# Learned estimates of DFT results for real and hypothetical materials (not first-principles results)

[ML-HSE] strontium magnesium tetrafluoride (P2_1/c, no. 14): estimated smallest valence-to-conduction band separation at the same k-point = 9.2 eV
[ML-HSE] ScInGa2S6 (P3_1, no. 144): estimated smallest valence-to-conduction band separation at the same k-point = 2.8 eV
[ML-r2SCAN+U] CaCoVO4 (P2_1/m, no. 11): estimated smallest valence-to-conduction band separation at the same k-point = 1.6 eV
[ML-HSE06+D3] FrW6O16F5 (P1, no. 1): estimated smallest valence-to-conduction band separation at the same k-point = 3.8 eV
[ML-HSE] CeYH2Br4 (P-6m2, no. 187): estimated smallest valence-to-conduction band separation at the same k-point = 3.7 eV
[ML-r2SCAN+rVV10] Cu2HgBeO5 (P2_1/c, no. 14): estimated smallest valence-to-conduction band separation at the same k-point = 0.6 eV
[ML-r²SCAN] Fr2CaZn2O4 (C2/m, no. 12): estimated smallest valence-to-conduction band separation at the same k-point = 2.4 eV
[ML-HSE] La2Al2C3 (P-6, no. 174): estimated smallest valence-to-conduction band separation at the same k-point = 0.7 eV
[ML-HSE] CH3Cl3Sn (Pnma): estimated smallest valence-to-conduction band separation at the same k-point = 5.0 eV
[ML-HSE] CsNbSeO6 (P312): estimated smallest valence-to-conduction band separation at the same k-point = 3.2 eV
[ML-HSE] Rb2NaAsSe4 (C2/m, no. 12): estimated smallest valence-to-conduction band separation at the same k-point = 2.0 eV
[ML-r²SCAN] orthorhombic sodium tetrahydroborate: estimated smallest valence-to-conduction band separation at the same k-point = 7.2 eV
[ML-r2SCAN+U] Sr2InPuO6 (P2_1/c, no. 14): estimated smallest valence-to-conduction band separation at the same k-point = 1.9 eV
[ML-r2SCAN0] ZnBe5O6 (P31m, no. 157): estimated smallest valence-to-conduction band separation at the same k-point = 8.3 eV
[ML-HSE] In3Ga5As8 (Pm): estimated smallest valence-to-conduction band separation at the same k-point = 0.8 eV
[ML-HSE] Sr3Si4P6 (P2_1/m, no. 11): estimated smallest valence-to-conduction band separation at the same k-point = 1.2 eV